Surrogate-model predictions

ML-estimated HSE06 hybrid DFT run on alpha-quartz silicon(IV) oxide, Be substituting for Si paired with Sn substituting for Si finished: binding energy of the complex (isolated defects minus complex) for (Be_Si-Sn_Si)⁺ formed from Be_Si⁺ + Sn_Si⁰ = 0.65 eV
estimated HSE06 hybrid DFT run on α-quartz germanium(IV) oxide, vacancy-mediated C diffusion on the O sublattice, neutral charge state finished: migration barrier = 3.1 eV
ML-estimated HSE06 hybrid DFT run on 4H-SiC [P63mc], Ag on C's site next to Al on C's site finished: binding energy of the complex (isolated defects minus complex) for (Ag_C-Al_C)³⁻ formed from Ag_C²⁻ + Al_C⁻ = -0.13 eV
estimated HSE06 hybrid DFT run on HfZrO4 [Pc], interstitial C next to interstitial N, an ordered alloy (remark: shallow levels aren't counted) finished: transition level (3+/5+) above E_v = 1.52 eV